PSbSe$_{3}$ possesses an ML-estimated total thermal conductivity of 0.00377 W/(cm K).